| Crystal | Space group | Functional | Real part of the dielectric function at 633 nm |
|---|---|---|---|
| Ba2Ir2Zn | #15 | ML-r²SCAN | 5.4 |
| ReS6Sr2Y | #160 | ML-r²SCAN | 8.5 |